Surrogate-model predictions

CoSi (110) grown on WC (10-10) | estimated r²SCAN+rVV10 | work of interfacial separation 3.26 J m-2
Fm-3m TaC(100) on Pm-3m Ca3PN(100) | estimated r²SCAN+rVV10 (remark: this method failed a lab check: work of separation) | work of interfacial separation 1.41 J m-2
Cu (100) grown on PbSe (111) | estimated r²SCAN+rVV10 (remark: this method failed a lab check: work of separation) | work of interfacial separation 0.79 J m-2
SrRuO₃ (010) grown on Rb₂Se (110) | estimated r²SCAN+rVV10 (remark: this method failed a lab check: work of separation) | work of interfacial separation 0.95 J m-2
PtIn₂ (111) grown on La₂O₂S (0001) | estimated r²SCAN+rVV10 (remark: this method failed a lab check: work of separation) | work of interfacial separation 0.65 J m-2
AuSn (10-11) grown on Hf₂Ge (101) | estimated r²SCAN+rVV10 | work of interfacial separation 2.65 J m-2
P63/mmc TaS2(0001) on Pbcn CaNb2O6(100) | estimated r²SCAN+rVV10 (remark: this method failed a lab check: work of separation) | work of interfacial separation 0.6 J m-2
Ag (111) grown on TiAl₃ (101) | estimated r²SCAN+rVV10 | work of interfacial separation 2.48 J m-2
PdAs₂ (110) grown on CuGaTe₂ (110) | estimated r²SCAN+rVV10 (remark: this method failed a lab check: work of separation) | work of interfacial separation 1.12 J m-2
TiSi₂ (021) (Cmcm) grown on Zn (0001) | estimated r²SCAN+rVV10 | work of interfacial separation 1.55 J m-2
Pm-3n Cr3Si(110) on I4/mcm Zr2Si(001) | estimated r²SCAN+rVV10 | work of interfacial separation 4.56 J m-2
Sb₂AsS₂ (20-1) grown on CaI₂ (0001) | estimated r²SCAN+rVV10 | work of interfacial separation 0.21 J m-2
YbIn (110) grown on Si₂N₂O (110) | estimated r²SCAN+rVV10 (remark: this method failed a lab check: work of separation) | work of interfacial separation 2.26 J m-2
P63/mmc Co(10-11) on P63/mmc Ti2AlN(0001) | estimated r²SCAN+rVV10 | work of interfacial separation 5.19 J m-2
Pm-3m CsBr(110) on R-3c Ba3W2O9(01-12) | estimated r²SCAN+rVV10 | work of interfacial separation 0.49 J m-2
PdS (110) grown on MgSe₂ (110) | estimated r²SCAN+rVV10 | work of interfacial separation 0.7 J m-2
BaMoO₃ (100) grown on CaZrO₃ (010) | estimated r²SCAN+rVV10 (remark: this method failed a lab check: work of separation) | work of interfacial separation 2.69 J m-2
Pm-3m ScAl3(110) on Pm-3m Ca3SnO(100) | estimated r²SCAN+rVV10 (remark: this method failed a lab check: work of separation) | work of interfacial separation 1.11 J m-2
Zr₅Si₃ (10-10) grown on Ag₂SO₄ (011) | estimated r²SCAN+rVV10 (remark: this method failed a lab check: work of separation) | work of interfacial separation 2.8 J m-2
fcc Co (111) grown on Ti₃Ge (101) | estimated r²SCAN+rVV10 | work of interfacial separation 3.94 J m-2
ZrPtGe (101) grown on Ag₂SO₄ (001) | estimated r²SCAN+rVV10 (remark: this method failed a lab check: work of separation) | work of interfacial separation 2.19 J m-2
Ca (111)/Ni₂Si (100) | estimated r²SCAN+rVV10 (remark: this method has passed no lab check, and failed one on pairs that react) | work of separation (WoS) 2.65 J m-2
Pm-3m PrCd(100) on Pm-3m PrMg(100) | estimated r²SCAN+rVV10 | work of interfacial separation 2.43 J m-2
Hf₅Te₄ (100) grown on Ta₃N₅ (001) | estimated r²SCAN+rVV10 (remark: this method failed a lab check: work of separation) | work of interfacial separation 1.35 J m-2